Surrogate-model predictions

[surrogate HSE06] α-quartz GeO2, S-on-O substitution adjacent to one Li atom in an interstitial position: charge-conserving binding energy for S_O(0) + Li_i(+1) → S_O–Li_i(+1) = 0.02 eV
[estimated HSE06] romarchite (SnO), Y_Sn-Mn_i complex: binding energy (attraction positive) for Y_Sn(+1) + Mn_i(+1) → Y_Sn–Mn_i(+2) = -0.04 eV